Machine-learning estimates, not calculations

hexagonal Ta2GaC(0001) grown on tetragonal MoO2(101); surrogate r2SCAN+rVV10; work per unit area to separate the interface into two free surfaces: 3.8 J/m2
fcc Ni(100) grown on cubic BeS(110); surrogate r2SCAN+rVV10 (remark: this method failed a lab check: work of separation); work per unit area to separate the interface into two free surfaces: 1.72 J/m2